Estimates for ideal, clean interfaces

t-ZrO₂(100) with an orthorhombic CuSe₂(001) overlayer was studied in ML-estimated r2SCAN+rVV10 (remark: this method failed a lab check: work of separation), where its work of separation (WoS) equals 0.48 J m⁻².

Within ML-estimated r2SCAN+rVV10, F-43m NbFeSb(110) on I4/mmm Rb2HgO2(001) is found to have a work of separation (WoS) of 0.3 J m⁻².

antifluorite Rh₂P(111) with a cubic LaZn(111) overlayer was studied in ML-estimated r2SCAN+rVV10, where its work of separation (WoS) equals 2.84 J m⁻².

Pm-3m Ni3Ge(111) on P-3m1 La2O3(0001) was studied in ML-estimated r2SCAN+rVV10 (remark: this method failed a lab check: work of separation), where its work of separation (WoS) equals 1.18 J m⁻².

Mo(110) bonded to Nb₂C(01−11) (anti-CdI2 type) was studied in ML-estimated r2SCAN+rVV10 (remark: this method has passed no lab check, and failed one on pairs that react), where its interfacial cleavage energy equals 4.45 J m⁻².

cubic ScS(100) with an orthorhombic Mo₂C(101) overlayer was studied in ML-estimated r2SCAN+rVV10, where its work of separation (WoS) equals 2.85 J m⁻².

Within ML-estimated r2SCAN+rVV10, tetragonal Cr₅B₃(101) with a hexagonal Hf₅Ge₃(10-10) overlayer is found to have a work of separation (WoS) of 4.7 J m⁻².

Within ML-estimated r2SCAN+rVV10, rhombohedral RbLaS₂(10-14) with a B1 MgO(100) overlayer is found to have a work of separation (WoS) of 0.51 J m⁻².

Within ML-estimated r2SCAN+rVV10, Au(111) on LaPO4(010) (monazite structure) (remark: this method failed a lab check: a work of adhesion's change between two substrates) is found to have an interfacial cleavage energy of 0.53 J m⁻².

Within ML-estimated r2SCAN+rVV10, L12 ThRh₃(110) with a body-centered cubic Li(110) overlayer is found to have a work of separation (WoS) of 2.73 J m⁻².

Within ML-estimated r2SCAN+rVV10, cubic Fe(110) with a cubic YZn(111) overlayer is found to have a work of separation (WoS) of 3.27 J m⁻².

Within ML-estimated r2SCAN+rVV10, rhombohedral RbHoS₂(10-14) with an orthorhombic YCuS₂(100) overlayer is found to have a work of separation (WoS) of 0.59 J m⁻².

orthorhombic PtGe₂(110) with a hexagonal MgB₂(10-11) overlayer was studied in ML-estimated r2SCAN+rVV10, where its work of separation (WoS) equals 2.31 J m⁻².

Within ML-estimated r2SCAN+rVV10, face-centered cubic Pt(111) with a rhombohedral Y₂C(10-14) overlayer is found to have a work of separation (WoS) of 4.02 J m⁻².

face-centered cubic Pt(110) with a B32 LiGa(111) overlayer was studied in ML-estimated r2SCAN+rVV10, where its work of separation (WoS) equals 3.97 J m⁻².

Within ML-estimated r2SCAN+rVV10, rhombohedral YOF(0001) with an orthorhombic Cu₂SnTe₃(101) overlayer (remark: this method failed a lab check: work of separation) is found to have a work of separation (WoS) of 0.26 J m⁻².

Within ML-estimated r2SCAN+rVV10, Sb(0001) bonded to C(110) (diamond structure) (remark: this method failed its lab check) is found to have an interfacial cleavage energy of 1.81 J m⁻².

Within ML-estimated r2SCAN+rVV10, orthorhombic TiGe₂(111) with a tetragonal WB(001) overlayer is found to have a work of separation (WoS) of 2.55 J m⁻².

tetragonal FePd(101) with an α-Ti₂Se(010) overlayer was studied in ML-estimated r2SCAN+rVV10, where its work of separation (WoS) equals 2.96 J m⁻².

Ni(001) bonded to V₂C(110) (ζ-Fe2N type) was studied in ML-estimated r2SCAN+rVV10 (remark: this method has passed no lab check, and failed one on pairs that react), where its interfacial cleavage energy equals 4.58 J m⁻².

Within ML-estimated r2SCAN+rVV10, ε-GaSe(0001) with a rhombohedral RbNdO₂(0001) overlayer is found to have a work of separation (WoS) of 0.28 J m⁻².

Within ML-estimated r2SCAN+rVV10, hexagonal MgTe(10-10) with a trigonal Ta₂C(01-11) overlayer (remark: this method failed a lab check: work of separation) is found to have a work of separation (WoS) of 1.16 J m⁻².

Fm-3m Co(100) on Pbca ZnSb(010) was studied in ML-estimated r2SCAN+rVV10 (remark: this method failed a lab check: work of separation), where its work of separation (WoS) equals 2.29 J m⁻².

C2/m Nb2Se(001) on P2/c MgWO4(110) was studied in ML-estimated r2SCAN+rVV10 (remark: this method failed a lab check: work of separation), where its work of separation (WoS) equals 0.78 J m⁻².